BaAlSbS₄ in #11, (101) facet by ML-BEEF-vdW, on RPBE's structures => H adsorption energy (BEEF-vdW) 0.81 eV
cerium thioborate in #33, (110) facet by an ML model of the study of adsorption in HSE06+D4 (starting from r2SCAN's structures) => E_ads of CO (HSE06+D4) -0.66 eV
Y₄Mn₂₄Ga₃AgGe₂₀ in #2, (011) facet by ML-RPBE => RPBE-calculated nitrogen adsorption energy ΔE_N* -0.49 eV
Nb₁₂CoNi₁₀Ge₁₂Se₈ in #11, (101) facet by ML-r²SCAN => E_ads(H) from r2SCAN -0.67 eV
Hf₂NbGe in #123, (112) facet by an ML model of the study of adsorption in HSE06 (starting from r2SCAN's structures) => E_ads of COOH (HSE06) -2.96 eV
LaMn₁₁Bi₃P₂ in #148, (011̄2) facet by ML-r²SCAN => E_ads(H) from r2SCAN -0.61 eV
AlRh₂O₆ in #136, (100) facet by an ML model of the study of adsorption in HSE06 (starting from r2SCAN's structures) => E_ads of CO (HSE06) -1.57 eV
MnRuIrAl in #216, (110) facet by ML-r²SCAN => OH adsorption energy (r2SCAN) -0.75 eV
Ba₃La₂Ge₄ in #14, (101̄) facet by an ML model of the study of adsorption in HSE06 (starting from r2SCAN's structures) => E_ads(H) from HSE06 -0.55 eV
Li₂CdSnSe₂Te₂ in #4, (102̄) facet by ML-r²SCAN => E_ads(H) from r2SCAN 0.72 eV
Zr4CoCu in P4/mmm, (001) surface by ML-RPBE => RPBE-calculated hydrogen adsorption energy ΔE_H* -0.64 eV
Ni₂AgPt₃ in #1, (110) facet by an ML model of the study of adsorption in HSE06 (starting from r2SCAN's structures) => E_ads(H) from HSE06 -0.62 eV
Mn₄N₃ in #160, (101̄1) facet by an ML model of the study of adsorption in HSE06 (starting from r2SCAN's structures) => E_ads(H) from HSE06 -0.70 eV
La₁₈Si₃Sb₂₆Se₆S₉ in #25, (132) facet by ML-RPBE => RPBE-calculated oxygen adsorption energy ΔE_O* -0.78 eV
K₂TiW₃O₁₂ in #166, (011̄2) facet by ML-RPBE => RPBE-calculated hydrogen adsorption energy ΔE_H* -0.26 eV
CrMo6S8 in P1, (100) surface by ML-RPBE => RPBE-calculated oxygen adsorption energy ΔE_O* 0.21 eV
Ho₄Ni₃Zn in #25, (100) facet by ML-RPBE => RPBE-calculated hydrogen adsorption energy ΔE_H* -0.64 eV
VFeSi in #62, (111) facet by an ML model of the study of adsorption in HSE06 (starting from r2SCAN's structures) => E_ads(H) from HSE06 -0.96 eV
BaGa₃IrPd in #189, (202̄1) facet by an ML model of the study of adsorption in HSE06 (starting from r2SCAN+rVV10's structures) => E_ads(S) from HSE06 -1.82 eV
Zr₂As₃Se in #99, (201) facet by an ML model of the study of adsorption in HSE06+D4 (starting from r2SCAN+rVV10's structures) => adsorption energy of sulfur from HSE06 with the D4 dispersion correction -1.12 eV
Co2Fe7Si3 in P-3m1, (0001) surface by ML-RPBE => RPBE-calculated nitrogen adsorption energy ΔE_N* -0.22 eV
CrCu₃SiO₈ in #160, (0001) facet by an ML model of the study of adsorption in HSE06+D4 (starting from r2SCAN's structures) => E_ads of H₂O (HSE06+D4) -1.01 eV
HoFeGe₂ in #11, (111) facet by ML-RPBE => RPBE-calculated nitrogen adsorption energy ΔE_N* -0.11 eV
Ba2CeZrTa2Si2N10 in I4/mmm, (001) surface by ML-RPBE => RPBE-calculated hydrogen adsorption energy ΔE_H* -0.34 eV